Rough figures, taken from calculations and perturbed at random

Crystal, Symmetry, System, Method, Result
monoclinic HfO2, P21/c, vacancy–Ti defect pair (V_{O}–Ti_{Hf}), approximate DFT-HSE06, binding energy (energy cost of separating the pair) for neutral defects 0.84 eV
corundum Al2O3, -, "interstitial In (In_{i}) diffusion, triply positive", approximate DFT-r2SCAN, migration barrier for 3D diffusion 3.08 eV